Surrogate-model predictions for possibly hypothetical materials

Within ML-r²SCAN, BeB12C2 [R-3m] is found to have an optical dielectric constant of 7.63.
RaAg2S2 [Pnma] was studied in ML-r²SCAN, where its optical dielectric constant equals 6.89.
Within ML-HSE06, orthorhombic zinc tantalate is found to have an optical dielectric constant of 4.59.
Within ML-r2SCAN and r2SCAN+rVV10, CdCa8Sb6 [R-3] is found to have an optical dielectric constant of 8.3.
Ca4GaRuO8 [Cmmm] was studied in ML-r2SCAN and HSE06, where its optical dielectric constant equals 4.44.
Ba2SbNbO6 [R-3] was studied in ML-r²SCAN, where its electronic dielectric permittivity εel (r2SCAN meta-GGA) equals 5.99.
Within ML-HSE06, K2Nb3SbO11 [P1] is found to have an optical dielectric constant of 4.20.
Within ML-HSE06, NaMnF6 [C2/m] is found to have an optical dielectric constant of 2.54.